crystal & symmetry & case & theory & remark & result \\
\hline
film of Ir (001) on molybdite-structured MoO3 (100) & - & - & ML-r2SCAN+rVV10 with HSE06 band edges & - & Schottky barrier to the conduction band 0.38 eV \\
SrPd5Sn3 (10-1) surface & P1 & - & ML-r2SCAN+rVV10 & - & surface formation energy 1.16 J/m² \\
amorphous GeTeSe (atomic ratio Ge:Te:Se = 24:15:61) & - & - & ML-r2SCAN+rVV10 & a learned potential made the glass & density 4.40 g/cm3 \\
Zn2InAsTe2 & P21/c & (10-2) surface & ML-r2SCAN+rVV10 & - & ionisation energy 5.33 eV \\